Task: estimate the ML-r²SCAN result for monoclinic Na2Hg2Te3O12 in P21/c.
Answer: r2SCAN gap without the coupling 1.54 eV

Task: estimate the ML-r²SCAN result for cubic Ni2MoGa in Fm-3m.
Answer: isochoric specific heat at 298 K 0.336 J/(g K)

Task: estimate the ML-r²SCAN result for orthorhombic BaSr6CaRh2 in Pmm2.
Answer: reflectance (450 nm) 47.1 %

Task: estimate the ML-r²SCAN result for orthorhombic YCu6Al6 in Immm.
Answer: reflectance (450 nm) 57.4 %

Q: What does ML-r2SCAN+U give for orthorhombic NaMnOF2 in Cmcm (T = 300 K)?
A: The lattice thermal diffusivity is 1.58 mm²/s.

Task: estimate the ML-r²SCAN result for orthorhombic Sc6Pd5Ga in Cmmm.
Answer: Poisson ratio 0.350

Task: estimate the ML-r²SCAN result for cubic Na3Y3Te2O12 in Ia-3d.
Answer: gap slope with pressure 51 meV/GPa

Task: estimate the ML-r²SCAN result for hexagonal SrGaAsO in P63mc.
Answer: vibrational free energy (1000 K) -351 meV/atom